amorphous Sb35As7Se58 was studied in ML-DFT-r2SCAN (remark: a learned potential made the glass), where its dielectric constant κ (static) equals 25.7.
NaTaS3 (P21) was studied in ML-DD-r2SCANH with spin-orbit coupling, where its estimated energy band gap equals 1.80 eV.
Within ML-r2SCAN+U, CuTi$_2$O$_{10}$P$_2$ (#14) is found to have a shear modulus of 55 GPa.
Within ML-DFT-r2SCAN, Li$_4$Si$_2$Cl$_9$F$_3$ (#18) is found to have a conduction-band effective mass of 0.70 m₀.
Within ML-r2SCAN with HSE06 band edges, ScRh3 on InAlP2(110) (remark: this method failed a lab check) is found to have an n-type Schottky barrier height of 1.00 eV.
Within ML-DFT-HSE06, B on O's site in Ba4SrO5 (I4/m) (remark: further charges may be stable) is found to have a (0/1-) CTL above the VBM of 2.98 eV.
SnGa$_2$Tl$_2$Sc$_2$Mg$_5$(001) surface (#99) was studied in ML-RPBE, where its Cl adsorption energy (RPBE) equals -1.37 eV.
Within ML-r2SCAN+U, VRuO$_4$ (#12) is found to have a compression modulus of 200 GPa.
Ga$_{12}$InAl$_3$Se$_{24}$(110) surface (#34) was studied in ML-DFT-r2SCAN, where its ionization energy equals 5.87 eV.
Within ML-DFT-r2SCAN, BaAlGe (P63/mmc) is found to have a compression modulus of 46.9 GPa.
Within ML-DFT-HSE06, SrAs4O10 (Pmm2) is found to have a high-frequency relative permittivity of 3.15.
CuCa$_2$LiSeS$_2$ (#160) was studied in ML-DFT-r2SCAN, where its compression modulus equals 59 GPa.
Within ML-r2SCAN+rVV10, Ag$_4$SbSe(103) surface (#123) is found to have an electron work function of 4.72 eV.
Within ML-r2SCAN+U, SrCrTiP$_3$O$_{12}$ (#161) (remark: without LO-TO splitting) is found to have a highest Γ-point phonon frequency of 1231 1/cm.
amorphous Ni22Se78 was studied in ML-r2SCAN with HSE06's shift (remark: a learned potential made the glass; this method failed a lab check), where its estimated Tauc bandgap E$_g$ equals 1.46 eV.
NbTaY$_2$Si$_2$ (#115) was studied in ML-DFT-PBEsol, where its electron-phonon resistivity at 300 K equals 32.7 μΩ-cm.